Q: What does ML-r2SCAN with HSE06 band edges give for a ScB12 contact to H-terminated diamond(001) (remark: this method failed a lab check)?
A: The electron barrier is 4.9 eV.

Q: What does ML-r2SCAN with HSE06 band edges give for a LaCu2 contact to AlGaAs2(001) (remark: this method failed a lab check)?
A: The electron barrier is 0.5 eV.

Task: estimate the ML-r2SCAN with HSE06 band edges result for a Ta2Co contact to diamond(110) (remark: this method failed a lab check).
Answer: electron barrier 4.3 eV

Q: What does ML-r2SCAN with HSE06 band edges give for a Nb3Ga2 contact to 6H-SiC(0001) (remark: this method failed a lab check)?
A: The electron barrier is 0.9 eV.

Task: estimate the ML-r2SCAN with HSE06 band edges result for an Y3Au2 contact to GaN(10-10) (remark: this method failed a lab check).
Answer: electron barrier 0.9 eV

Q: What does ML-r2SCAN with HSE06 band edges give for a Sm contact to AlN(10-10) (remark: this method failed a lab check; 4f levels left out)?
A: The electron barrier is 2.3 eV.

Task: estimate the ML-r2SCAN with HSE06 band edges result for a Ta2Ni contact to diamond(001) (remark: this method failed a lab check).
Answer: electron barrier 4.0 eV

Task: estimate the ML-r2SCAN with HSE06 band edges result for a BaSi contact to SiGe(110) (remark: this method failed a lab check).
Answer: electron barrier 0.7 eV

Task: estimate the ML-r2SCAN with HSE06 band edges result for Pd5B2 on Si(110), with segregated Ga (remark: this method failed a lab check).
Answer: electron barrier 0.6 eV

Task: estimate the ML-r2SCAN with HSE06 band edges result for a RhSi contact to CdS(10-10) (remark: this method failed a lab check).
Answer: electron barrier 0.4 eV

Q: What does ML-r2SCAN with HSE06 band edges give for a MoNi3 contact to ZnTe(001) (remark: this method failed a lab check)?
A: The electron barrier is 1.5 eV.

Task: estimate the ML-r2SCAN with HSE06 band edges result for a LaS contact to O-terminated diamond(001) (remark: this method failed a lab check).
Answer: electron barrier 3.7 eV

Task: estimate the ML-r2SCAN with HSE06 band edges result for a TiC contact to H-terminated diamond(001) (remark: this method failed a lab check).
Answer: electron barrier 4.9 eV

Task: estimate the ML-r2SCAN with HSE06 band edges result for a PtSn4 contact to CdS(10-10) (remark: this method failed a lab check).
Answer: electron barrier 0.2 eV

Q: What does ML-r2SCAN with HSE06 band edges give for a LaH2 contact to ZnO(000-1) (remark: this method failed a lab check)?
A: The electron barrier is 0.0 eV.

Task: estimate the ML-r2SCAN with HSE06 band edges result for a NiGa contact to InAlAs2(001) (remark: this method failed a lab check).
Answer: electron barrier 0.6 eV